Estimated by a model fitted to DFT

Pm-3m Ti3AlC(100) on R-3c LaAlO3(10-14) by surrogate r²SCAN+rVV10 (remark: this method failed a lab check: work of separation) => work of separation (WoS) 1.8 J m-2